These calculated values have been blurred a little, so none is exact

monoclinic HfO2 in P21/c, Ba on Hf's site next to Nb on Hf's site by approximate HSE06 (remark: the host may rearrange around Ba_Hf(0)) -> binding energy, neutral complex from neutral partners 2.32 eV